# Output of a DFT surrogate for materials that may not exist (not simulated directly)

amorphous Co38C29Zr21Ta12; ML-r²SCAN (remark: a learned potential made the glass; the modulus is about 15% above a fully relaxed glass's); elastic modulus (E): 165 GPa
amorphous Fe34P41W17Nb8; ML-r²SCAN (remark: a learned potential made the glass; the modulus is about 15% above a fully relaxed glass's); elastic modulus (E): 162 GPa
amorphous Y–Ta–Zr–O (29.7 at.% Y, 4.1 at.% Ta, 3.8 at.% Zr and 62.4 at.% O); ML-r2SCAN+rVV10 (remark: a learned potential made the glass); elastic modulus (E): 116 GPa
amorphous Al–Si–K–O (30.6 at.% Al, 7.1 at.% Si, 1.6 at.% K and 60.8 at.% O); ML-r2SCAN+rVV10 (remark: a learned potential made the glass); elastic modulus (E): 126 GPa
amorphous SiCN:H (17 at.% Si, 69 at.% C, 8 at.% N and 6 at.% H, 2.891 g/cm3); ML-r2SCAN+rVV10 (remark: a learned potential made the glass); elastic modulus (E): 350 GPa
amorphous Ge10Se57Te28Sn5; ML-r2SCAN+rVV10 (remark: a learned potential made the glass); elastic modulus (E): 16.2 GPa
amorphous Al–Mg–Hf–O (28.5 at.% Al, 9.5 at.% Mg, 3.3 at.% Hf and 58.8 at.% O); ML-r2SCAN+rVV10 (remark: a learned potential made the glass); elastic modulus (E): 146 GPa
amorphous B–Sr–Si–O (21.7 at.% B, 9.6 at.% Sr, 8.8 at.% Si and 59.8 at.% O); ML-r2SCAN+rVV10 (remark: a learned potential made the glass); elastic modulus (E): 49.4 GPa